Surrogate-model predictions

Formula; Functional; Remark; Work of separation W_sep [J m⁻²]
Fm-3m HoTe(100) on I4/mmm TiH2(101); ML-r²SCAN+rVV10; -; 1.1
Mg(0001)/YVO4(110); ML-r²SCAN+rVV10; this method failed a lab check: a work of adhesion's change between two substrates; 0.83
WS2(0001) [P6_3/mmc]/Ba2HfS4(110) [I4/mmm]; ML-r²SCAN+rVV10; -; 0.21
BaNbO3(100) [Pm-3m]/KZnF3(100) [Pm-3m]; ML-r²SCAN+rVV10; this method failed a lab check: work of separation; 2.23
Cmce CoGe2(110) on P4/mmm TiAlN2(001) [rock salt (100)]; ML-r²SCAN+rVV10; -; 2.81
Fm-3m KBr(100) on I23 Bi12GeO20(100); ML-r²SCAN+rVV10; -; 0.44
C2/m NbTe2(20-1) on Fm-3m Cu(100); ML-r²SCAN+rVV10; -; 1.34
HfH2(101) [I4/mmm]/Sr2Nb5O9(001) [P4/mmm]; ML-r²SCAN+rVV10; -; 1.55
Tl(0001) [P6_3/mmc]/Au(100) [Fm-3m]; ML-r²SCAN+rVV10; -; 1.77
Cu2GeTe3(010) [Imm2]/NiO(100) [Fm-3m]; ML-r²SCAN+rVV10; this method failed a lab check: work of separation; 0.68
BaBr2(001) [Pnma]/As2O5(101) [P2_12_12_1]; ML-r²SCAN+rVV10; -; 0.71
Cs(100) [Im-3m]/BaZrO3(100) [Pm-3m]; ML-r²SCAN+rVV10; this method failed a lab check: work of separation; 0.53
Co(0001) [P6_3/mmc]/Pt(100) [Fm-3m]; ML-r²SCAN+rVV10; -; 4.65
P63/mmc Ru(0001) on R-3m PdCoO2(0001); ML-r²SCAN+rVV10; -; 5.39
Nb3Se4(11-20) [P6_3/m]/PdGe(101) [Pnma]; ML-r²SCAN+rVV10; -; 1.21
LaGa2(10-11) [P6/mmm]/La2O3(0001) [P-3m1]; ML-r²SCAN+rVV10; this method failed a lab check: work of separation; 0.94
RuAl(110) [Pm-3m]/GaGeTe(0001) [R-3m]; ML-r²SCAN+rVV10; this method failed a lab check: work of separation; 1.04
P-3m1 Ni2In3(0001) on Fm-3m ZrB12(111); ML-r²SCAN+rVV10; -; 2.39
LaPb3(110) [Pm-3m]/Pa(110) [I4/mmm]; ML-r²SCAN+rVV10; -; 2.03
Ga(010)/BiOCl(001); ML-r²SCAN+rVV10; this method failed a lab check: a work of adhesion's change between two substrates; 0.32
SnSb2Te4(0001) [R-3m]/Mg2Sn(111) [Fm-3m]; ML-r²SCAN+rVV10; -; 0.53
TaRu(110) [P4/mmm]/ZnTe(100) [F-43m]; ML-r²SCAN+rVV10; this method failed a lab check: work of separation; 1.67
I4/mmm Pt2Si(100) on Cmcm NiB(111); ML-r²SCAN+rVV10; -; 2.83
TiAl(110) [P4/mmm]/Pt(110) [Fm-3m]; ML-r²SCAN+rVV10; -; 5.49